Estimates, from a fitted model

Columns: ML-estimated bulk modulus K [GPa]; ML-estimated formation enthalpy per atom [eV/atom]; ML-estimated shear modulus [GPa]; ML-estimated polycrystalline Young's modulus [GPa]; ML-estimated thermal conductivity [W/(m K)]
Mn3Pb3Se8 (manganese lead selenide): 40.4 -0.55 18.7 47 0.70
Yb-Y compound YbY4: 32.7 -0.02 17.8 44 5.0
Sc0.4In1.6O3 (scandium indium oxide): 183 -2.34 69 180 9
InH3 (indium trihydride): 16.4 0.33 11.9 29 4.8
YAlS3 (yttrium aluminum sulfide): 59 -1.87 29.3 76 1.6
AsO4Sc: 175 -2.58 75 200 9
CaMgTi2S6 (calcium magnesium titanium sulfide): 61 -1.66 32.1 80 1.2
LaHSO5: 75 -2.39 32.3 80 2.5